Read every value below as a machine-learned estimate of what the stated method would give, not as a calculation or measurement. Some random noise has been added.

The ML-estimated HSE06 result for the complex binding energy (isolated defects minus complex) for neutral pair from neutral constituents of a defect pair of a Zr interstitial defect and a Pd interstitial defect ($\mathrm{Zr_{i}}$–$\mathrm{Pd_{i}}$) in cuprite (red copper oxide) is 2.5 eV.
Here the binding energy of the complex (neutral pair from neutral constituents, positive = bound) for Fe on Hf's site next to Mn on Zr's site in HfZrO4 (Pc, an ordered alloy) is given by ML-estimated HSE06 as about 1.88 eV.
Here the E$_{b}$ (> 0 is attractive) for neutral pair from neutral constituents for the arsenic–manganese complex (As$_{O}$–Mn$_{i}$) in hexagonal La$_{2}$O$_{3}$ is given by ML-estimated HSE06 as 3.2 eV.
System: a Cl–Zn defect pair (ClSb–ZnGa) in zinc blende GaSb (F-43m); functional: ML-estimated HSE06; complex binding energy (neutral pair from neutral constituents, energy cost of separating the pair): about 1.2 eV.
In the case of a Cr–F defect pair (Cr_Ti–F_O) in rutile TiO2 (P42/mnm), the association energy for neutral pair from neutral constituents (positive if bound) from ML-estimated HSE06 is about 3.3 eV.
The ML-estimated HSE06 data give the binding energy (positive if they attract) (between neutral defects) for F on O's site next to Pd on Ti's site in tetragonal SrTiO3 (I4/mcm) as 3.3 eV.
The ML-estimated HSE06 functional places the binding energy (positive = bound) for neutral pair from neutral constituents for a nitrogen interstitial neighboring an oxygen-site vacancy (N_i–V_O) in ceria (CeO2) at about 4.1 eV.
With ML-estimated HSE06, the binding energy (positive if they attract) (between neutral defects) for Ag on In's site next to interstitial Mo in bixbyite In2O3 (Ia-3) is about 4.0 eV.
Method: ML-estimated HSE06; property: pair binding energy (neutral defects, energy cost of separating the pair); structure: Bi on O's site next to interstitial Zn in alpha-SnO (P4/nmm); value: about 0.78 eV.
The ML-estimated HSE06 functional places the complex binding energy (positive means attraction) for neutral defects for a B substitutional paired with interstitial Hf in cubic diamond (carbon) at 5.1 eV.
Evaluating the E_b (neutral pair from neutral constituents, positive if bound) for Cl substituting for N adjacent to Ni substituting for B in boron nitride (#216) with ML-estimated HSE06 gives 1.77 eV.
For the binding energy of the complex (neutral defects, energy released on pairing) for Bi on O's site next to Bi on O's site in HfZrO4 (Pc, an ordered alloy), the ML-estimated HSE06 value is 1.2 eV.
The pair binding energy (positive if bound) for neutral defects obtained with ML-estimated HSE06 for a lithium–antimony defect pair (Li_Si–Sb_N) in beta-trisilicon tetranitride is 5.1 eV.
In the case of the S-vacancy pair (SO–VO) in alpha-quartz silicon(IV) oxide, the complex binding energy (neutral pair from neutral constituents, positive = bound) from ML-estimated HSE06 is 0.1 eV.
In ML-estimated HSE06, the Eb (neutral pair from neutral constituents, energy released on pairing) associated with a P–Sb defect pair (P_N–Sb_N) in wurtzite aluminum nitride (P63mc, #186) is 1.0 eV.
Note that the ML-estimated HSE06 E_bind (neutral defects, positive means attraction) for the B-Be pair (B_Si–Be_Zr) in zircon-type ZrSiO4 is 0.65 eV.
The ML-estimated HSE06 value of the binding energy (positive if they attract) (between neutral defects) for interstitial Ta next to interstitial W in cubic Sc2O3 (Ia-3) is 0.1 eV.
In the ML-estimated HSE06 description of the complex formed by an aluminum vacancy defect and a chlorine dopant on an oxygen site in θ-alumina, the association energy (neutral defects, positive = bound) is 6.9 eV.
